Estimates from a network trained on simulations for materials that may not exist:

Within ML-DFT-r2SCAN, cubic Ti4Pt7P6 (No. 229) is found to have a plasma energy of 2.09 eV. MgPd6Sn2 (C2/m) was studied in ML-DFT-r2SCAN, where its plasma energy equals 5.74 eV. Within ML-r²SCAN, from the Fermi surface, V3Ni2Ru4C7 (P-31c) is found to have a mean plasma frequency of 2.86 eV. Within ML-DFT-r2SCAN, hexagonal Sc2Ni9Ir (No. 187) is found to have a plasma energy of 3.17 eV. orthorhombic TiPt2Cu (No. 23) was studied in ML-r²SCAN+rVV10, where its plasma energy equals 4.15 eV. tetragonal Ti2W2Rh (No. 139) was studied in ML-DFT-r2SCAN, where its plasma energy equals 3.99 eV. Within ML-DFT-r2SCAN, Nb15Fe4Cu15Rh6 (I-4m2) is found to have a plasma energy of 2.18 eV. GaRh2 (P63/mmc) was studied in ML-DFT-r2SCAN, where its plasma energy equals 4.43 eV.